compound	space group	case	theory	remark	result
beta-BiNbO$_4$	-	calculated at 300 K	ML-DFT-r2SCAN	-	κ$_{lat}$ without phonon-isotope scattering 1.79 W/(m·K)
Bi3 Ca13 F13 O4	Pmc2$_1$	(100) surface plane, from the bulk band edges	ML-DFT-HSE06	-	E$_{vac}$ − E$_{VBM}$ 3.30 eV
Fe1 O9 P2 Rb1	P$\bar{3}$1m	-	ML-r2SCAN+U	-	estimated bandgap 1.11 eV
Al1 Fr2 Li1 Sb2	Ibam	-	ML-r2SCAN+rVV10	-	hole effective mass 0.83 m₀
Pt$_3$Sn/ZnO(000$\bar{1}$) Schottky contact	-	-	ML-r2SCAN with HSE06 band edges	this method failed a lab check	electron Schottky barrier 0.23 eV
Ge3 La7 N13 Zn3	R3	-	ML-DFT-r2SCAN	-	ion-clamped dielectric constant (r²SCAN) 7.16
R-3m BaTiF6(11-20) on F-43m InP(110), fit 2	-	-	ML-r2SCAN+rVV10	this method failed a lab check	work of interfacial separation 0.26 J m⁻²
Li3 O4 Ta1	C2/m	-	ML-DFT-r2SCAN	-	estimated bandgap 4.54 eV
Li1 O21 Ra3 Ta3 Ti5	C222$_1$	-	ML-DFT-r2SCAN	-	estimated bandgap 2.78 eV
Fe1 Mo2	P4/mmm	(221) surface plane	ML-DFT-r2SCAN	-	surface energy γ 2.99 J m⁻²
amorphous Ta43Zr43Ni14 oxide	-	-	ML-DFT-r2SCAN	a learned potential made the glass	zero-frequency dielectric constant 20.5
interface between a-Nd$_{0.6}$Lu$_{0.4}$O$_{1.5}$ and 4H-SiC	-	-	ML-r2SCAN with hybrid band edges	a learned potential made the glass; this method failed a lab check; 4f levels left out	conduction band offset (barrier for electrons) -0.14 eV